Values estimated by a neural network for known or invented materials

Task: estimate the ML-DFT (r2SCAN) result for CaPd5 (space group P6/mmm).
Answer: phonon band center 133 1/cm

Q: What does ML-DFT (r2SCAN) give for Ta2Al5 (space group P4/mbm)?
A: The B/G ratio is 1.58.

Task: estimate the ML-r2SCAN shifted to the HSE06 gap result for CuNbS2 (space group P63/mmc).
Answer: refractive index for 589 nm light polarised normal to the c axis 4.19

Q: What does ML-r2SCAN+rVV10 give for Ag9H6CaS8O2 (space group C2)?
A: The linear pressure coefficient of E_g is 12 meV/GPa.

Q: What does ML-r2SCAN+rVV10 give for AlSnP14 (space group Pnma)?
A: The atomic volume is 21.1 Å³ per atom.

Q: What does ML-r2SCAN+rVV10 give for TeP3 (space group C2/m)?
A: The splitting of the top two valence bands is 0.506 eV.

Task: estimate the ML-DFT (r2SCAN) result for Sr8Cr7WO32 (space group P21/c).
Answer: Frohlich constant for electrons 12.0

Q: What does ML-DFT (r2SCAN) give for LaSr3Pb2 (space group Immm)?
A: The spectral width of the hyperbolic regime is 0.002 eV.

Task: estimate the ML-DFT (r2SCAN) result for CoSi4 (space group I41/amd).
Answer: interband ε_2 at 2 eV 23.2

Task: estimate the ML-DFT (r2SCAN) result for Ca7GdF16 (space group P-6m2).
Answer: MFA critical temperature T_c 7.7 K

Task: estimate the ML-r2SCAN+rVV10 result for H6TeO6 (space group P21/c).
Answer: splitting of the top two valence bands 0.000 eV

Task: estimate the ML-r2SCAN with HSE06's shift result for amorphous yttrium aluminum oxide (Y0.72Al0.28O1.5) (remark: a learned potential made the glass; this method failed a lab check).
Answer: optical constant n at 633 nm 1.911

Q: What does ML-r2SCAN+rVV10 give for amorphous silicon scandium niobium oxide (Sc/(Si+Sc+Nb) = 0.2, Nb/(Si+Sc+Nb) = 0.2) (remark: a learned potential made the glass)?
A: The mean nearest-neighbour bond distance is 1.804 Å.

Task: estimate the ML-r2SCAN+rVV10 result for Sr2ZrIn7 (space group P4mm).
Answer: elastic modulus 53 GPa

Task: estimate the ML-DFT (r2SCAN) result for Na9Ca3Ag15NF27 (space group P1).
Answer: κ_ph,min 0.684 W/m·K

Q: What does ML-DFT (r2SCAN) give for SrCa2AlN3 (space group P-1)?
A: The r2SCAN band gap before spin-orbit correction is 2.41 eV.